Estimates for ideal, clean interfaces

According to ML-r2SCAN+rVV10, R-3m Sr3P2O8(01-12) on R-3 ZnSnF6(01-12) has an ideal work of separation of 0.96 J/m^2. At the ML-r2SCAN+rVV10 level, Fm-3m Ir(111) grown on R-3 CaSnO3(0001) (remark: this method failed a lab check: work of separation) shows an ideal work of separation of 0.74 J/m^2. According to ML-r2SCAN+rVV10, P-6m2 WC(10-10) on Fm-3m NaBr(100) (remark: this method failed a lab check: work of separation) has an ideal work of separation of 0.33 J/m^2. At the ML-r2SCAN+rVV10 level, Im-3m Cs(110) grown on P63/mmc Sr(0001) shows an ideal work of separation of 0.36 J/m^2. According to ML-r2SCAN+rVV10, P63/mmc Cd(0001) grown on P-3m1 CaMg2Sb2(10-11) (remark: this method failed a lab check: work of separation) has an ideal work of separation of 0.66 J/m^2. At the ML-r2SCAN+rVV10 level, Cmc21 WP2(010) grown on Fm-3m YN(100) (remark: this method failed a lab check: work of separation) shows an ideal work of separation of 1.05 J/m^2. At the ML-r2SCAN+rVV10 level, Cmcm TiSi2(010) grown on R-3m MgCN2(01-12) (remark: this method failed a lab check: work of separation) shows an ideal work of separation of 1.05 J/m^2. According to ML-r2SCAN+rVV10, P-6m2 TaN(11-20) on P-6m2 NbN(10-11) has an ideal work of separation of 4.06 J/m^2. At the ML-r2SCAN+rVV10 level, Pm-3m MgAg(111) on Pm-3m ZrRh3(111) shows an ideal work of separation of 2.9 J/m^2. According to ML-r2SCAN+rVV10, P-3m1 BaMg2As2(0001) on Fd-3m Si(110) has an ideal work of separation of 1.1 J/m^2. According to ML-r2SCAN+rVV10, Pnma ZrPtGe(001) grown on P4/mmm FePt(100) has an ideal work of separation of 3.84 J/m^2. At the ML-r2SCAN+rVV10 level, P4/mmm TiAlN2(110) [rock salt (100)] grown on F-43m GaN(110) (remark: this method failed a lab check: work of separation) shows an ideal work of separation of 1.55 J/m^2. At the ML-r2SCAN+rVV10 level, Pm-3m SrMg(100) grown on Pm-3m AuZn(100) shows an ideal work of separation of 2.63 J/m^2. According to ML-r2SCAN+rVV10, Cmcm LaRh(010) grown on Fm-3m Mg2Sn(110) (remark: this method failed a lab check: work of separation) has an ideal work of separation of 1.4 J/m^2. According to ML-r2SCAN+rVV10, P-3m1 Ta2C(01-11) grown on P4/mbm Mo3B2(100) has an ideal work of separation of 4.38 J/m^2. According to ML-r2SCAN+rVV10, Li(110) on Pd-ended PdCoO2(0001) (delafossite structure) (remark: this method has passed no lab check, and failed one on pairs that react) has an ideal work of separation of 3.11 J/m^2. At the ML-r2SCAN+rVV10 level, Cmcm Pd3Te2(010) on P21/m HfTe3(001) shows an ideal work of separation of 0.99 J/m^2. At the ML-r2SCAN+rVV10 level, the interface between Be(0001) and NaF(001) (remark: this method failed a lab check: a work of adhesion's change between two substrates) shows an ideal work of separation of 0.31 J/m^2. At the ML-r2SCAN+rVV10 level, P-6m2 WN(0001) on Pm-3m HoRh(111) shows an ideal work of separation of 4.72 J/m^2. According to ML-r2SCAN+rVV10, Fm-3m ZrO2(111) on Fm-3m K2PtCl6(111) has an ideal work of separation of 0.45 J/m^2. At the ML-r2SCAN+rVV10 level, F-43m BN(110) on F-43m SiC(110) shows an ideal work of separation of 1.89 J/m^2. According to ML-r2SCAN+rVV10, P63/mmc Re(0001) grown on P63/mcm Zr5Al3C(10-10) has an ideal work of separation of 4.08 J/m^2. According to ML-r2SCAN+rVV10, P-3m1 Ag2F(10-10) grown on Cmcm Zr3AlN(021) has an ideal work of separation of 3.49 J/m^2. At the ML-r2SCAN+rVV10 level, Cmc21 Si2N2O(010) grown on R-3c Fe2O3(0001) shows an ideal work of separation of 2.48 J/m^2.